Properties predicted by machine learning for possibly hypothetical materials (not first-principles results)

ML-r2SCAN predicts that a RhO₂ contact to In₂AsP(110) has an interfacial energy of -3.1 J/m^2.
ML-r2SCAN predicts that an Yb₃Si₅ contact to F-terminated diamond(100) has an interfacial energy of -3.1 J/m^2.
ML-r2SCAN gives RhBi on BAs(001) an interfacial energy of 0.5 J/m^2.
ML-r2SCAN gives a TaIr contact to α-Ga₂O₃(0001) an interfacial energy of 1.1 J/m^2.
ML-r2SCAN predicts that a HfB₂ contact to CdSe(0001) has an interfacial energy of 0.8 J/m^2.
ML-r2SCAN gives a ScPd₂Ga contact to Si(110) an interfacial energy of 0.4 J/m^2.
ML-r2SCAN gives a MoNi₄ contact to Si(110), with interfacial As an interfacial energy of -0.5 J/m^2.
ML-r2SCAN gives a Tb contact to c-BN(001) an interfacial energy of 1.0 J/m^2.